ML-DFT (r2SCAN) gives Ru2Si on Cd2SeTe(110) an interface energy per unit area of 1.30 J/m².
ML-DFT (r2SCAN) predicts that InAs (001) with a CoAl overlayer has an interface energy per unit area of 1.37 J/m².
ML-DFT (r2SCAN) predicts that Ga2AsP (001) with a NbPt2 overlayer has an interface energy per unit area of 1.01 J/m².
ML-DFT (r2SCAN) predicts that Ge (001) with a TaGe2 overlayer has an interface energy per unit area of 1.26 J/m².
ML-DFT (r2SCAN) predicts that Ti5Si3 on Ga2AsP(001) has an interface energy per unit area of 0.39 J/m².
ML-DFT (r2SCAN) predicts that SiGe (001) with a Zr2Co overlayer has an interface energy per unit area of -0.62 J/m².
ML-DFT (r2SCAN) gives InAlAs2 (110) with an YZn3 overlayer an interface energy per unit area of 0.05 J/m².
ML-DFT (r2SCAN) predicts that TiPt8 on Si(111) has an interface energy per unit area of -1.77 J/m².
ML-DFT (r2SCAN) predicts that ZnSe (001) with a MoAl5 overlayer has an interface energy per unit area of 0.89 J/m².
ML-DFT (r2SCAN) gives Si (001) with a Ta2AlC overlayer, with Er segregation an interface energy per unit area of 0.51 J/m².
ML-DFT (r2SCAN) predicts that WRh3 on Si(110) has an interface energy per unit area of -0.82 J/m².
ML-DFT (r2SCAN) predicts that Ti3Ga on ZnO(10-10) has an interface energy per unit area of -3.61 J/m².
ML-DFT (r2SCAN) gives 4H-SiC (0001) with a Ca2N overlayer an interface energy per unit area of 1.16 J/m².
ML-DFT (r2SCAN) gives β-Ga2O3 (010) with a VB overlayer an interface energy per unit area of 2.45 J/m².
ML-DFT (r2SCAN) gives InAs (001) with a ScRu overlayer an interface energy per unit area of -0.54 J/m².
ML-DFT (r2SCAN) predicts that LaZn5 on Si(111) has an interface energy per unit area of 0.58 J/m².
ML-DFT (r2SCAN) predicts that YRh5 on 3C-SiC(001) has an interface energy per unit area of 0.36 J/m².
ML-DFT (r2SCAN) predicts that 4H-SiC (0001) with a V3B2 overlayer has an interface energy per unit area of 2.71 J/m².
ML-DFT (r2SCAN) predicts that BeTe (110) with a Ni3Sn4 overlayer has an interface energy per unit area of 0.94 J/m².
ML-DFT (r2SCAN) gives BeTe (110) with a La3Se4 overlayer an interface energy per unit area of 0.12 J/m².
ML-DFT (r2SCAN) predicts that Pd5In3 on InGaP2(001) has an interface energy per unit area of 0.73 J/m².
ML-DFT (r2SCAN) predicts that c-BN (001) with a La3S4 overlayer has an interface energy per unit area of 3.65 J/m².
ML-DFT (r2SCAN) gives GaN (0001) with a TiCr2 overlayer an interface energy per unit area of -0.24 J/m².
ML-DFT (r2SCAN) gives AlAs (001) with a Hf overlayer an interface energy per unit area of -0.04 J/m².
ML-DFT (r2SCAN) predicts that AlP (001) with a CaGe overlayer has an interface energy per unit area of 0.05 J/m².
ML-DFT (r2SCAN) predicts that In2AsP (110) with a CaGe overlayer has an interface energy per unit area of -0.30 J/m².
ML-DFT (r2SCAN) gives IrSn on BeTe(110) an interface energy per unit area of 0.89 J/m².
ML-DFT (r2SCAN) predicts that Ga2AsP (001) with a Mo3Si overlayer has an interface energy per unit area of 1.39 J/m².
ML-DFT (r2SCAN) predicts that GaN (000-1) with an ErAu2 overlayer has an interface energy per unit area of 1.18 J/m².
ML-DFT (r2SCAN) predicts that YRh2 on Si(111), with segregated Al has an interface energy per unit area of -0.75 J/m².
ML-DFT (r2SCAN) gives α-Ga2O3 (0001) with an α-FeSi2 overlayer an interface energy per unit area of -1.47 J/m².
ML-DFT (r2SCAN) predicts that Ge (001) with a CaMg2 overlayer has an interface energy per unit area of -0.58 J/m².